Formula & Space group & Case & Theory & Remark & Result \\
\hline
CaAg(001) (Cmcm)/MgO(100) (Fm3̄m) & - & - & ML-r²SCAN+rVV10 & this method failed a lab check & work of separation 0.56 J m⁻² \\
Pb₀.₅Ba₀.₅HfO₃/LaIn₀.₂₅Sc₀.₇₅O₃ interface, strained to LaScO₃ (001) & - & - & an ML model of a dielectric-dependent hybrid+SOC & this method failed a lab check & conduction band lineup (second layer measured from the first layer) 1.83 eV \\
PbHf0.25Ti0.75O3/La0.5Bi0.5Sc0.5In0.5O3 on KNbO3(001) & - & - & an ML model of a dielectric-dependent hybrid+SOC & this method failed a lab check & conduction band lineup (second layer measured from the first layer) 1.41 eV \\
RaMgAlPN4 & P31 & - & ML-DD-r²SCANH & - & predicted E_gap 4.55 eV \\
AsSbSeS glass (atomic ratio As:Sb:Se:S = 6:5:50:39) & - & - & ML-r²SCAN+D3 & a learned potential made the glass & per-atom formation energy 0.07 eV per atom \\
monoclinic lithium hexafluoroferrate(111̄) & C2/m, monoclinic & - & ML-DFT-r2SCAN & - & γ_surf 0.43 J m⁻² \\
tetragonal BeCdO₂ & P4̄2₁m, tetragonal & - & ML-DFT-r2SCAN & - & bulk elastic modulus 156 GPa \\
rhombohedral ZnAlLiS₃(21̄1̄9) & R3̄, rhombohedral & from the bulk band edges & ML-DFT-HSE06 & - & ionization energy 7.06 eV \\
two-layer ThSe₃ & - & - & ML-r²SCAN+rVV10 & this method failed a lab check & work of separation 0.277 J m⁻² \\
amorphous Si36Ge25Se39 & - & - & ML-r²SCAN+rVV10 & a learned potential made the glass & dens. 3.86 g/cm^3 \\
tetragonal Ni₂EuO₂ & I4/mmm, tetragonal & Eu_Ni–Ni_Eu double antisite, charge: 0 & ML-DFT-r2SCAN & - & total energy change on exchanging the positions of two nearby atoms 3.79 eV \\
Ir(V) alloy at 400 K & - & - & ML-DFT-r2SCAN & - & Gibbs free energy of grain boundary segregation -0.16 eV \\